Q: What does ML-HSE06 give for substitutional nitrogen on the selenium site (NSe) in tetragonal Ag$_2$GaAlSe$_4$ in #82 (remark: further charges may be stable)?
A: The (−/0) CTL above the VBM is 0.21 eV.

Q: What does ML-r²SCAN give for hexagonal La$_3$WO$_6$(BO$_3$) in #173 (remark: without LO-TO splitting)?
A: The highest phonon wavenumber at q = 0 (without LO–TO splitting) is 1319 1/cm.